Machine-learning estimates, not calculations

We ran estimated HSE06 on I on F's site next to a vacancy of Ca in CaF2 in Fm-3m and found that its association energy (n-type limit, EF = Ec, isolated defects minus complex) is 0.96 eV. When Al replacing Ga next to Mg replacing In (Al_Ga–Mg_In) in Ga1 In1 O4 Zn1 in P2/m (chemically ordered alloy) is calculated with ML-predicted HSE06, the association energy (p-type limit, EF = Ev, isolated defects minus complex) is 0.03 eV. We ran ML-r2SCAN on V_O-mediated S_O diffusion in Be1 O1 in P6₃mc (wurtzite, 2+ charge state) and found that its migration barrier is 2.65 eV. We ran surrogate HSE06 on Zn on Al's site next to interstitial Fe in alpha-Al2O3 in R-3c and found that its association energy (Zn_Al⁻ + Feᵢ⁺ → (Zn_Al-Feᵢ)⁰, isolated defects minus complex) is 0.73 eV.